Values estimated by a neural network.

1. orthorhombic perovskite-type CaTiO3(100) covered by K(110): ML-r2SCAN+rVV10 with HSE06 band edges electron barrier -0.06 eV
2. fluorite-type ThO2(110) covered by CuAu(101): ML-r2SCAN+rVV10 with HSE06 band edges electron barrier 3.58 eV
3. paratellurite-type TeO2(101) covered by Pd(001): ML-r2SCAN+rVV10 with HSE06 band edges electron barrier 1.94 eV
4. zinc blende-type BP(110) covered by Cd(0001): ML-r2SCAN+rVV10 with HSE06 band edges electron barrier 1.25 eV